- monoclinic ordered Y4Sb1.5As1.5 (No. 5): ML-r²SCAN+rVV10 lowest plasma frequency 1.58 eV
- Y4AgTe2Se (P2/m): ML-r²SCAN+rVV10 lowest plasma frequency 2.48 eV
- orthorhombic Au3Cu3Ge8Na2 (No. 47): ML-DFT (r2SCAN) lowest plasma frequency 2.08 eV
- orthorhombic Fe3Si4 (No. 62): ML-DFT (r2SCAN) lowest plasma frequency 0.85 eV
- monoclinic CuSn8Zn2 (No. 12): ML-DFT (r2SCAN) lowest plasma frequency 5.01 eV
- Ca3Bi4Al2 (C2/m): ML-DFT (r2SCAN) lowest plasma frequency 0.63 eV
- tetragonal Nb2RuZr2 (No. 139): ML-DFT (r2SCAN) lowest plasma frequency 3.05 eV
- Y2ZnB2 (Cmmm): ML-DFT (r2SCAN) lowest plasma frequency 4.03 eV
- orthorhombic IrNb2Ni5 (No. 38): ML-DFT (r2SCAN) lowest plasma frequency 2.28 eV
- tetragonal AsHfZr (No. 139): ML-DFT (r2SCAN) lowest plasma frequency 2.81 eV
- tetragonal CaTa2Zn2 (No. 127): ML-DFT (r2SCAN) lowest plasma frequency 2.09 eV
- trigonal Ge2Pb6SiSn3Sr6 (No. 164): ML-DFT (r2SCAN) lowest plasma frequency 1.25 eV